| Compound | Symmetry | Functional | Elastic stiffness C11 [GPa] |
|---|---|---|---|
| YRhIr2Si2 | Cmmm | ML-r2SCAN meta-GGA | 388 |
| orthorhombic Ta2GeBi4S13 | Pnn2 | ML-r²SCAN+rVV10 | 74 |